Calculated results with some random noise added

| Formula | Symmetry | Case | Theory | Remark | Result |
|---|---|---|---|---|---|
| zircon, ZrSiO4 | - | complex of fluorine replacing an oxygen atom and a hydrogen interstitial | approximate HSE06 | the host may rearrange around F_O(-1) | binding energy (positive if they attract) (F_O(-1) + H_i(-1) → F_O–H_i(-2)) -0.1 eV |
| zinc-blende SiGe | - | 1NN complex of substitutional P on the Ge site with P substituting for Si, an ordered alloy | approximate HSE06 | P_Ge–P_Si can rearrange into a lower defect; P_Si(+1) can rearrange into a lower defect | neutral binding energy -0.12 eV |
| zinc-blende BAs | - | S_As–V_As complex carrying total charge 0 | approximate r2SCAN | In r2SCAN the search met a form with two or more host atoms on other elements' sites, 4.0 eV under the path's top; The program warned of excitonic_instability at the lowest form or on the highest hop, so an electronic state may not be the lowest; At the highest saddle the closed shell isn't the lowest electronic state | migration barrier (in all three dimensions) 6.69 eV |
| wurtzite GaN | P63mc | substitutional Ca on the Ga site and the Mn_Ga substitutional defect side by side | approximate HSE06 | - | binding energy of the pair in charge state 0 0.96 eV |
| YF3 | - | Zr(i)(+4), orthorhombic | approximate r2SCAN | The lowest form's or the saddle's largest moves, in the smaller cell and then in HSE06, add up to over 0.8 Å, so HSE06's value is less sure | kinetic barrier to long-range diffusion (along [0 1 0]) 1.83 eV |
| monoclinic ZrO2 | P21/c | first-neighbour pair formed by N occupying one O site and Hf substituting for Zr | approximate HSE06 | - | ε(+2/-1) above the valence band maximum 2.24 eV |
| AlAs | - | Co interstitial carrying total charge +1, zinc-blende, unpaired electrons: 2 | approximate r2SCAN | - | migration barrier (in all three dimensions) 0.48 eV |
| β-Ga2O3 | - | Be_Ga-N_O complex | approximate HSE06 | - | charge-neutral pair binding energy 0.65 eV |
| SiO2 | P3221 | vanadium migration by the interstitial mechanism, α-quartz, charge +2, unpaired electrons: 3 | approximate r2SCAN | - | migration barrier E_m in the [0 0 1] direction 0.33 eV |
| rhombohedral LaAlO3 | R-3c | Ca on La's site next to interstitial H | approximate HSE06 | - | binding energy associated with Ca_La(-1) + H_i(+1) → Ca_La–H_i(0) 0.22 eV |
| MgO | Fm-3m | complex of a B_Mg substitution and a Ga atom occupying a Mg site | approximate HSE06 | B_Mg–Ga_Mg(-3) has rearranged away from the named sites; the host may rearrange around B_Mg–Ga_Mg(-3); some electrons of B_Mg–Ga_Mg(-3) may be the host's own; some electrons of B_Mg(-2) may be the host's own | binding energy (positive if they attract) (Fermi level at the conduction band's bottom) 1.21 eV |
| Ta | Im-3m | Si_Ta–V_Ta pair, bcc | approximate r2SCAN | - | energy barrier for diffusion (excluding formation) (in all three dimensions) 0.97 eV |
| beta-Si3N4 | - | B on Si's site next to C on Si's site | approximate HSE06 | - | binding energy (positive if they attract) (B_Si(-1) + C_Si(-1) → B_Si–C_Si(-2)) -0.15 eV |
| C | Fd-3m | complex of a beryllium atom occupying a carbon site and germanium in place of one carbon atom | approximate HSE06 | at or just beyond a band edge in HSE06 | transition level above valence band (+1/0) 0.06 eV |
| molybdenite (MoS2) | P63/mmc | nearest-neighbour pair of a single Cl atom replacing S and one Cl atom in place of a host S atom | approximate HSE06 | - | E(+1/0) − E_VBM 0.92 eV |
| monoclinic HfO2 | - | nitrogen atom at an interstitial site beside tantalum at a hafnium site | approximate HSE06 | Ta_Hf–N_i can rearrange into a lower defect | ε(-3/-4) above the valence band maximum 6.33 eV |